- Ba0.5Ca0.5ZrO3/La0.5Bi0.5In0.5Y0.5O3 on K0.5Ag0.5TaO3(001): an ML model of a dielectric-dependent hybrid+SOC (remark: this method failed a lab check) VBM of the first layer relative to the second layer -1.33 eV
- interface of PbGeO3 with AgTaO3, (001) orientation, at the in-plane lattice constant of La0.5Y0.5LuO3: an ML model of a dielectric-dependent hybrid+SOC (remark: this method failed a lab check) VBM of the first layer relative to the second layer 0.31 eV
- interface of β-Al0.75In0.5Ga0.75O3 with β-Ga1.5Al0.5O3, (−201) orientation, at the in-plane lattice constant of β-Al0.75In0.5Ga0.75O3: an ML model of a dielectric-dependent hybrid+SOC (remark: this method failed a lab check) VBM of the first layer relative to the second layer 0.18 eV
- interface of KNbO3 with KNb0.75Ta0.25O3, (001) orientation, at the in-plane lattice constant of Ba0.5Sr0.5TiO3: an ML model of a dielectric-dependent hybrid+SOC (remark: this method failed a lab check) VBM of the first layer relative to the second layer 0.04 eV